Estimates, from a fitted model

Columns: ML-estimated static dielectric constant; ML-estimated thermal conductivity k [W/(m K)]; ML-estimated highest zone-centre phonon frequency [cm⁻¹]
CoMnO₂ | 14.8, 6.5, 500
InK₂Mo₃NaO₁₂ | 7.2, 1.6, 970
ErGeNbO₆ | 18.6, 2.8, 870
GdTiTaS6 | 39.9, 1.7, 400
AgTa₀.₁Ru₀.₉O₃ | 26.7, 2.3, 700
Cs₃I₅Pb | 8.1, 0.32, 110
Ge0.25Zr0.25Mn0.02Hf0.23Sn0.25O2 | 18.2, 4.7, 800
EuO₆TaZr (Pnma) | 29.0, 3.6, 840
CsGaNb2O7 | 28.2, 1.3, 970
B₇FO₁₃Sr₃ | 7.8, 2.3, 1600
KMoNaO₄ | 6.1, 2.1, 900
BaSr₃.₉₅Ca₀.₀₅Ta₄O₁₅ | 34.3, 1.5, 880
Be0.95Mg0.05S | 7.3, 35, 620
CaCu₃S₁₂Zr₄ | 23.0, 1.5, 380
CNaO₃ | 6.4, 2.4, 1500
Eu₂Ge₂MnOSe₆ | 11.2, 1.0, 480